# Approximate values from a learned model for known or invented materials (not calculations)

Be2Si2As3P (space group C2), Al on Be's site | ML-r²SCAN with HSE06 band edges (remark: further charges may be stable) | E(0/+) - E$_{VBM}$ 1.54 eV
YCd2SiS6 (space group Amm2) | ML-B3LYP | ε(0) 10.3
Ni$_{51}$Co$_{11}$P$_{38}$ amorphous alloy | ML-DFT (r2SCAN) (remark: a learned potential made the glass; the modulus is about 15% above a fully relaxed glass's) | E 132 GPa
C$_{16}$H$_{21}$N$_3$ (space group Cc, no. 9) | ML-r²SCAN+rVV10 | electron effective mass m* 6.4 m0